Approximate values: calculated results with some random noise added.

Result for the C_O–Ta_Hf complex in HfZrO4 (Pc, monoclinic, an ordered alloy) (remark: some electrons of C_O–Ta_Hf(-5) may be the host's own), approximate r²SCAN level, metastable (4-/5-) defect level above the top of the valence band: about 5.44 eV.
For a BaAgP (0001)/CaMg2As2 (0001) stack, we find the approximate r2SCAN+rVV10 with HSE06 band edges barrier height for electrons going from the substrate to the film to be 0.4 eV.
Density functional theory with approximate r2SCAN+rVV10 puts the rigid work of separation for single-layer WSSe (S side down) supported on AuAl2 (111) at about 0.35 J/m2.
We consider indium in copper at 650 K, for which the approximate r²SCAN free energy of solute segregation to grain boundaries is -0.52 eV.
[approximate r²SCAN] The ΔE_seg (bulk Si → interface) for aluminum substituted for germanium or silicon at the interface of Si0.75Ge0.25 grown on Si(001) (0.84×10¹⁴ per cm²) (remark: the alloy is an ordered stand-in) is -0.19 eV.
Turning to Si migration by the vacancy mechanism in Nb (Im-3m, bcc, on Nb's site, paired with a vacancy of Nb), the approximate r²SCAN activation energy for diffusion amounts to about 3.02 eV.
Evaluating the barrier height for holes going from the first layer to the second layer for the junction between Ga0.4375In0.5625P and Al0.25Ga0.75As0.5P0.5, strained to GaAs (001) with approximate HSE06 + SOC gives about -0.13 eV.
For F on O's site next to F on O's site in bixbyite In2O3 (Ia-3), the pair binding energy for neutral defects (energy cost of separating the pair) expected from approximate HSE is about -0.85 eV.
We report the approximate r²SCAN activation energy for diffusion for Si migration by the vacancy mechanism in Mo (Im-3m, bcc, on Mo's site, paired with a vacancy of Mo) as 4.23 eV.
For diffusion of interstitial Sn in Si3N4 (P63/m, hexagonal, β-phase, neutral charge state), approximate r²SCAN gives the migration energy along [0 0 1] as about 0.02 eV.
Property: barrier height for electrons going from the first layer to the second layer; system: the junction between InP and In0.75Al0.25P0.9375Sb0.0625, strained to InP (001); approximate HSE06 + SOC value: 0.2 eV.
For the F_O–N_O complex in monoclinic Ga2O3, the approximate HSE metastable (3+/2+) defect level above the top of the valence band is about -0.38 eV.
What does approximate HSE give for the energy barrier for three-dimensional migration of Mg migration by the interstitial mechanism in Si (Fd-3m, diamond-cubic, charge +2)? about 1.24 eV.
Next is the Al_Hf–Sr_Hf complex in baddeleyite-type HfO2 (remark: the host may rearrange around Al_Hf–Sr_Hf(-1)), where approximate HSE puts the (-/3-) defect level below the bottom of the conduction band at 4.16 eV.
Approximate r²SCAN (0/-) defect level above the top of the valence band for O on P's site next to a vacancy of In in zinc-blende InP (F-43m) (remark: O_P–v_In can rearrange into a lower defect): -0.04 eV.
The approximate r²SCAN data give the upper-bound estimate of the three-dimensional migration energy barrier for F migration by the interstitial mechanism in TiO2 (P42/mnm, rutile, charge -1) (remark: In r2SCAN a form with the displaced host atom further from the guest, or the host further rearranged, lies up to 0.2 eV below the lowest compact form) as 0.47 eV.
